Estimates from a network trained on simulations for possibly hypothetical materials

NaBaBr2Cl (Cmcm, no. 63) was studied in ML-r²SCAN+rVV10 shifted to the HSE06 gap, where its refractive index at a wavelength of 589 nm equals 1.80.
Within ML-HSE06, Ca2GeSe4 (P21212) is found to have an estimated smallest direct band-gap energy E_g,dir of 2.57 eV.